Properties predicted by machine learning for materials that may not exist (not simulated directly).

Formula	Symmetry	Case	Functional	Result
KCuO	I4/mmm, No. 139	(101) surface plane, from the bulk band edges	ML-HSE06	ionization potential 3.1 eV
VPt on ZnS(001)	-	-	ML-r²SCAN	interface energy 1.1 J/m²
MoSi$_2$N$_4$ monolayer supported on TiC (100)	-	-	ML-r2SCAN+rVV10	unrelaxed work of separation 0.4 J/m²
FeMoAg3	P21/m	-	ML-r²SCAN	plasma frequency 3.7 eV